Machine-learning estimates for known or invented materials (not calculations):

With ML-r2SCAN+rVV10 with HSE06 band edges, we obtain for carbon at the antimony position in Ca6Sb2AsN (space group P21/c, No. 14) (remark: further charges may be stable) a (-/0) acceptor level above the valence band of 0.71 eV.

With ML-HSE06, we obtain for a lithium-on-copper antisite in Li2CuO4 (space group I41/a, No. 88) (remark: further charges may be stable) a (-/0) acceptor level above the valence band of 1.23 eV.